Sr3Be4Ge4 [Immm]
functional: ML-r²SCAN
imaginary part of the dielectric constant due to interband transitions at 1.5 eV: 8.8

LaMgCuGa [Pmmm]
functional: ML-r²SCAN
imaginary part of the dielectric constant due to interband transitions at 1.5 eV: 25.8

Ta$_4$PdP [P4/mcc, No. 124]
functional: ML-r²SCAN
imaginary part of the dielectric constant due to interband transitions at 1.5 eV: 30.9

Ca2PtGe3 [Fmmm]
functional: ML-r²SCAN
imaginary part of the dielectric constant due to interband transitions at 1.5 eV: 10.4

BaMgNi$_2$ [Pmma, No. 51]
functional: ML-r²SCAN
imaginary part of the dielectric constant due to interband transitions at 1.5 eV: 18.2

Sr5Au2N2 [C2/m]
functional: ML-r2SCAN+rVV10
imaginary part of the dielectric constant due to interband transitions at 1.5 eV: 8.2

Sc$_6$Al$_4$GaCu$_2$Au$_4$ [C2/m, No. 12]
functional: ML-r²SCAN
imaginary part of the dielectric constant due to interband transitions at 1.5 eV: 27.3

Li$_3$Pt$_{12}$Sn [P4/mmm, No. 123]
functional: ML-r²SCAN
imaginary part of the dielectric constant due to interband transitions at 1.5 eV: 34.2

Pt3Se4 [R-3m]
functional: ML-r2SCAN+rVV10
imaginary part of the dielectric constant due to interband transitions at 1.5 eV: 28.0

Ti$_5$PtZn$_3$ [P6$_3$/mcm, No. 193]
functional: ML-r²SCAN
imaginary part of the dielectric constant due to interband transitions at 1.5 eV: 27.8

Ca$_2$Cu$_2$Ga [Immm, No. 71]
functional: ML-r²SCAN
imaginary part of the dielectric constant due to interband transitions at 1.5 eV: 20.7

SZr$_6$Bi$_2$ [P-62m, No. 189]
functional: ML-r²SCAN
imaginary part of the dielectric constant due to interband transitions at 1.5 eV: 30.5

BaCa$_3$Y$_3$Ag$_2$Pd [P-6, No. 174]
functional: ML-r²SCAN
imaginary part of the dielectric constant due to interband transitions at 1.5 eV: 18.2

Sr$_2$AgSi$_3$ [Fmmm, No. 69]
functional: ML-r²SCAN
imaginary part of the dielectric constant due to interband transitions at 1.5 eV: 9.1

BiSb [P6$_3$mc, No. 186]
functional: ML-r2SCAN+rVV10
imaginary part of the dielectric constant due to interband transitions at 1.5 eV: 47.1

CaPd$_2$Al$_5$ [Immm, No. 71]
functional: ML-r²SCAN
imaginary part of the dielectric constant due to interband transitions at 1.5 eV: 22.5